# Predictions of a model fitted to DFT

Within ML-HSE06 + SOC, the Si₀.₂₈₁₂₅Ge₀.₇₁₈₇₅/Ge heterojunction, strained to Si₀.₇₅Ge₀.₂₅ (001) (remark: this method failed a lab check) is found to have a VBM of Si₀.₂₈₁₂₅Ge₀.₇₁₈₇₅ relative to Ge of -0.3 eV.